Estimated by a model fitted to DFT

TiSe (101̄0) on top of TiW (110) [bcc (110)] by estimated r2SCAN+rVV10 => work of separation W_sep 2.61 J/m^2
FeCo (110) on top of Ir₂Si (100) by estimated r2SCAN+rVV10 => work of separation W_sep 4.05 J/m^2